Surrogate-model predictions

Calculations on the complex formed by N in an interstitial position and Al on the Zr site in baddeleyite (ZrO2) with estimated HSE06 yield an E_bind for Fermi level at the host's own trapped hole's level (energy cost of separating the pair) of 2.26 eV.
With ML-estimated HSE06, we obtain for the complex formed by an O-on-Ga antisite and Al on the Ga site in β-Ga2O3 an E_bind for Al_Ga⁰ + O_Ga⁺¹ ⇌ (Al_Ga-O_Ga)⁺¹ (energy cost of separating the pair) of 0.22 eV.
With ML-HSE06, we obtain for interstitial K next to interstitial N in 3C-SiC in F-43m an E_bind for K_i⁺¹ + N_i⁺¹ ⇌ (K_i-N_i)⁺² (energy cost of separating the pair) of 0.04 eV.
Calculations on the complex formed by Fe in an interstitial position and F on the N site in wurtzite GaN in P6_3mc, no. 186 with estimated HSE06 yield an E_bind for F_N⁰ + Fe_i⁰ ⇌ (F_N-Fe_i)⁰ (energy cost of separating the pair) of 0.89 eV.
With ML-HSE06, we obtain for the complex formed by F in an interstitial position and Nb on the Ge site in quartz-type GeO2 an E_bind for Fermi level at the host's own trapped hole's level (energy cost of separating the pair) of -0.29 eV.
With ML-predicted HSE06, we obtain for the complex formed by C in an interstitial position and I on the O site in θ-Al2O3 in C2/m, no. 12 an E_bind for neutral defects (energy cost of separating the pair) of 2.75 eV.
Calculations on the complex formed by S on the O site and Be on the Hf site in monoclinic HfO2 in P2_1/c, no. 14 with estimated HSE06 yield an E_bind for Be_Hf⁻² + S_O⁰ ⇌ (Be_Hf-S_O)⁻² (energy cost of separating the pair) of 1.65 eV.
Calculations on the complex formed by an O-site vacancy and Mo on the In site in bixbyite In2O3 in Ia-3, no. 206 with surrogate HSE06 yield an E_bind for Mo_In⁺² + V_O⁺² ⇌ (Mo_In-V_O)⁺⁴ (energy cost of separating the pair) of -1.27 eV.
With ML-HSE06, we obtain for the complex formed by Ni in an interstitial position and Co in an interstitial position in diamond cubic Si in Fd-3m, no. 227 an E_bind for Co_i⁺¹ + Ni_i⁰ ⇌ (Co_i-Ni_i)⁺¹ (energy cost of separating the pair) of 0.11 eV.
Calculations on the complex formed by Ti on the Al site and As on the N site in wurtzite AlN in P6_3mc, no. 186 with ML-predicted HSE06 yield an E_bind for neutral defects (energy cost of separating the pair) of 0.49 eV.
Calculations on Se on O's site next to interstitial Li in InGaZnO4 in P2/m (an ordered alloy) with surrogate HSE06 yield an E_bind for neutral defects (energy cost of separating the pair) of 0.18 eV.
With ML-HSE06, we obtain for As on Ge's site next to P on Si's site in zinc-blende SiGe in F-43m (an ordered alloy) an E_bind for neutral defects (energy cost of separating the pair) of 0.44 eV.